# Neural-network predictions for materials that may not exist

Q: What does ML-r2SCAN give for rhombohedral Sn3ZnO7 in R-3 (temperature: 300)?
A: The Tr(κL)/3 of the isotopically pure material at 300 K (BTE, r2SCAN functional) is 12.3 W/m-K.

Task: estimate the ML-r2SCAN+rVV10 result for a (100)-oriented monoclinic uranyl selenite surface in P21/m.
Answer: IP 7.45 eV